an ML model of the study of adsorption in HSE06 (starting from r2SCAN's structures) gives the (100) surface of Mg2AgAl [Fm-3m] a DFT-HSE06 adsorption energy of atomic hydrogen of -0.19 eV.

an ML model of the study of adsorption in HSE06+D4 (starting from r2SCAN's structures) gives the (001) CuHfSi surface [Pnma] a HSE06-D4 E$_{ad}$ of O of -2.52 eV.

an ML model of the study of adsorption in HSE06 (starting from r2SCAN's structures) gives the (201) surface of Mn2ReAl [P4/mmm] a DFT-HSE06 adsorption energy of atomic oxygen of -1.32 eV.

an ML model of the study of adsorption in HSE06 (starting from r2SCAN's structures) gives the (110) Mg$_{24}$Zn$_8$Co$_8$P$_3$Pd surface [Immm] an E$_{ads}$ of CO (HSE06) of -1.31 eV.

an ML model of the study of adsorption in HSE06+D4 (starting from r2SCAN+rVV10's structures) predicts that the intermetallic TbPdCu<sub>4</sub> (11-21) surface [P6/mmm] has a HSE06-D4 E$_{ad}$ of O of -1.16 eV.

ML-RPBE predicts that the (001) AlZnSr$_3$ surface [Cmcm] has a RPBE E$_{ad}$(CO) of -1.07 eV.

ML-RPBE gives the (001) AlInZn$_4$MgO$_8$ surface [P2$_1$/c] a H adsorption energy (RPBE) of 0.44 eV.

ML-RPBE gives the (210) ZnMgCa surface [Pnma] a H adsorption energy (RPBE) of -0.34 eV.

ML-DFT-r2SCAN predicts that the (100) SiMoO$_4$ surface [I4$_1$md] has a r2SCAN-calculated fluorine adsorption energy ΔE_F of -1.32 eV.

ML-BEEF-vdW, on RPBE's structures predicts that the (0001) Zr$_2$CBi surface [P6$_3$/mmc] has a H adsorption energy (BEEF-vdW) of -1.09 eV.

an ML model of the study of adsorption in HSE06+D4 (starting from r2SCAN's structures) predicts that the (110) CsN$_2$AsH$_6$Se$_2$ surface [C2/c] has a ΔE$_{ads}$(CO) at the HSE06-D4 level of -0.25 eV.

ML-RPBE gives the (11-20) surface of Y10In8AsPd2W9 [R3m] a H adsorption energy (RPBE) of -0.83 eV.

an ML model of the study of adsorption in HSE06+D4 (starting from r2SCAN's structures) gives the (110) PbSi$_7$ surface [P$\bar{4}$3m] a HSE06-D4 E$_{ad}$ of O of -1.37 eV.

ML-DFT-r2SCAN gives the (11$\bar{2}$0) Bi$_2$AgCa$_4$O$_3$ surface [R3m] an adsorption energy of OH calculated with the r²SCAN functional of -1.38 eV.

ML-DFT-r2SCAN gives the (201) Pt$_2$Ac$_2$P surface [P4/mbm] a r2SCAN-calculated hydrogen adsorption energy ΔE_H of -0.50 eV.

ML-RPBE predicts that the (001) LaBa$_3$Sb$_3$ surface [P2$_1$/c] has a H adsorption energy (RPBE) of 0.44 eV.

ML-RPBE gives the (001) CuCoLaGaSi$_2$N$_2$ surface [Pmm2] a H adsorption energy (RPBE) of -0.22 eV.

ML-RPBE gives the (201) facet of Be<sub>6</sub>AgSn<sub>2</sub>PtW<sub>3</sub> [Cm] a Cl adsorption energy (RPBE) of -1.50 eV.

ML-RPBE predicts that the (111) In$_2$Zn$_3$Au$_8$ surface [Cmmm] has a H adsorption energy (RPBE) of 0.26 eV.

ML-DFT-r2SCAN predicts that the (100) Bi$_3$PbTl$_4$ surface [Im$\bar{3}$m] has a r2SCAN-calculated fluorine adsorption energy ΔE_F of -0.46 eV.

ML-DFT-r2SCAN predicts that the (107) Co$_8$Rh surface [I4/mmm] has a r2SCAN-calculated hydrogen adsorption energy ΔE_H of -0.61 eV.

ML-DFT-r2SCAN predicts that a (0001) slab of GeTe (germanium monotelluride) [R$\bar{3}$m] has a r2SCAN-calculated oxygen adsorption energy ΔE_O of 1.47 eV.

an ML model of the study of adsorption in HSE06+D4 (starting from r2SCAN's structures) predicts that the (11$\bar{1}$) Sc$_4$C$_3$ surface [C2/m] has a HSE06-D4 E$_{ad}$ of Cl of -3.11 eV.

an ML model of the study of adsorption in HSE06 (starting from r2SCAN+rVV10's structures) predicts that a (001) slab of InBr (indium(I) bromide) [Cmcm] has a DFT-HSE06 adsorption energy of atomic sulfur of 0.68 eV.